These calculated values have been blurred a little, so none is exact.

When the interface between AuSn and GaAs(001) (remark: this method failed its lab check) is treated with approximate r²SCAN with HSE06 band edges, the hole injection barrier is 0.6 eV.
Next is a TaN(10$\bar{1}$0) (P$\bar{6}$m2)/ScNiSb(110) (F$\bar{4}$3m) stack (remark: this method failed a lab check: a barrier's change between two metals on one substrate), where approximate r²SCAN+rVV10 with HSE06 band edges puts the hole injection barrier at 0.29 eV.
Checked the approximate r²SCAN with HSE06 band edges hole injection barrier for the interface between NiSi and Si(001), with interfacial Be (remark: this method failed its lab check) and got 0.48 eV.
For the hole injection barrier for a CrB$_4$(001) (Pnnm)/CdSe(110) (F$\bar{4}$3m) stack (remark: this method failed a lab check: a barrier's change between two metals on one substrate), the approximate r²SCAN+rVV10 with HSE06 band edges value is 1.40 eV.
As for the interface between TaIr$_3$ and AlGaN$_2$(10$\bar{1}$0) (remark: this method failed its lab check), the hole injection barrier with approximate r²SCAN with HSE06 band edges comes out at about 2.5 eV.
We consider AuGa on O-terminated diamond(111) (remark: this method failed its lab check), for which the approximate r²SCAN with HSE06 band edges hole injection barrier is about 1.25 eV.
For reference, the approximate r²SCAN with HSE06 band edges hole injection barrier for the interface between ZrSi and Si(111), with interfacial Ge (remark: this method failed its lab check) is about 1.2 eV.
In the case of the interface between Au and AlN(0001) (remark: this method failed its lab check), the hole injection barrier from approximate r²SCAN with HSE06 band edges is about 3.0 eV.
In the case of the interface between Bi and BeTe(110) (remark: this method failed a lab check: a barrier's change between two contacts on one III–V crystal; this method failed a lab check: a barrier's change between two nitrides or other such compounds on Si or Ge), the hole injection barrier from approximate r²SCAN with HSE06 band edges is 0.85 eV.
With exchange and correlation described by approximate r²SCAN+rVV10 with HSE06 band edges, the hole injection barrier for a PtCoO$_2$(0001) (R$\bar{3}$m)/Sc$_2$S$_3$(001) (Fddd) stack (remark: this method failed a lab check: a barrier's change between two metals on one substrate) is about 1.5 eV.
The table lists the approximate r²SCAN+rVV10 with HSE06 band edges hole injection barrier for a Ta$_2$C(10$\bar{1}$0) (P$\bar{3}$m1)/ScAlN$_2$(100) (Pmc2$_1$) [wurtzite (11-20)] stack (remark: this method failed a lab check: a barrier's change between two metals on one substrate) as about 3.29 eV.
As for 1L Sb$_2$Te$_3$ contacted by AuIn$_2$(111) (remark: this method failed a lab check: a barrier's change between two contacts, against spectra), the hole injection barrier with approximate r²SCAN+rVV10 with HSE06 band edges comes out at 0.83 eV.
The approximate r²SCAN with HSE06 band edges functional places the hole injection barrier for the interface between PtSi and Si(001), with interfacial As (remark: this method failed its lab check) at about 1.0 eV.
Note on 1L WS$_2$ contacted by Fe(110) (remark: this method failed a lab check: a barrier's change between two contacts, against spectra): hole injection barrier with approximate r²SCAN+rVV10 with HSE06 band edges is about 1.2 eV.
For the valence-band offset ΔE$_v$ (barrier for holes from 4H-SiC into Sr$_{0.8}$Nb$_{0.2}$O$_{1.3}$) for amorphous Sr0.8Nb0.2O1.3 on 4H-SiC (remark: a learned potential made the glass), the approximate r²SCAN with hybrid band edges value is 2.40 eV.
The approximate r²SCAN with HSE06 band edges data give the hole injection barrier for NiSi on CdZnTe2(110) (remark: this method failed a lab check: a barrier's change between two contacts on one III–V crystal; this method failed a lab check: a barrier's change between two nitrides or other such compounds on Si or Ge) as 0.9 eV.
